Estimates, from a fitted model

Nd5B24Mo10    ML-estimated v_L    7.3 km/s